{"formula": "La2MgSn", "sg": "No. 225", "xc": "ML-DFT (r2SCAN)", "imaginary part of the interband dielectric function at 3 eV": 12}
{"formula": "Ta3Nb2Ru", "sg": "No. 123", "xc": "ML-DFT (r2SCAN)", "imaginary part of the interband dielectric function at 3 eV": 18}